C$_{10}$H$_{10}$Br$_{2}$O$_{6}$ in No. 9; ML-r²SCAN (remark: without LO-TO splitting); highest zone-center phonon frequency: 3215 cm-1
Ag1 Ba3 Te6 U1 in No. 167; ML-r2SCAN+rVV10 (remark: without LO-TO splitting); highest zone-center phonon frequency: 157 cm-1
Fe2 Mn5 S8 in No. 1; ML-r2SCAN+rVV10 (remark: without LO-TO splitting); highest zone-center phonon frequency: 346 cm-1
Cr1 Mn2 Nb3 Rh12 V6 in No. 40; ML-r2SCAN+rVV10 (remark: without LO-TO splitting); highest zone-center phonon frequency: 294 cm-1
Sc2 Se4 Sn1 in No. 227; ML-r2SCAN+rVV10 (remark: without LO-TO splitting); highest zone-center phonon frequency: 270 cm-1
F12 Ni2 Pt1 Zr1 in No. 194; ML-r2SCAN+U (remark: without LO-TO splitting); highest zone-center phonon frequency: 682 cm-1
Ca2 Fe1 Ir1 O6 in No. 164; ML-r²SCAN (remark: without LO-TO splitting); highest zone-center phonon frequency: 729 cm-1
Sb2 Sc1 Ti5 in No. 140; ML-r²SCAN (remark: without LO-TO splitting); highest zone-center phonon frequency: 314 cm-1
Ag1 Cl1 H6 N2 O4 Sn5 in No. 2; ML-r2SCAN+rVV10 (remark: without LO-TO splitting); highest zone-center phonon frequency: 3746 cm-1
As2 Ba1 Cu1 O7 in No. 14; ML-r²SCAN (remark: without LO-TO splitting); highest zone-center phonon frequency: 917 cm-1
As2SiSe3 in Cmc21; ML-r²SCAN (remark: without LO-TO splitting); highest zone-center phonon frequency: 480 cm-1
Ag1 K2 Nb1 S4 in No. 70; ML-r2SCAN+rVV10 (remark: without LO-TO splitting); highest zone-center phonon frequency: 445 cm-1